{"compound": "Sr(BrO3)2", "space_group": "P42/mmc", "system": "at 300 K", "method": "ML-r2SCAN", "phonon frequency below which 90% of the heat is carried [cm-1]": 145}
{"compound": "Li7TaO6", "space_group": "R3", "method": "ML-r2SCAN", "energy of zero-point lattice vibrations [meV atom⁻¹]": 78}
{"compound": "La2MgAg3", "space_group": "Pmmm", "method": "ML-r2SCAN", "crystallographic density Dx [g cm⁻³]": 6.86}
{"compound": "AuPd2Ge", "space_group": "Pnma", "method": "ML-r2SCAN", "optical reflectivity R at 550 nm [%]": 55.1}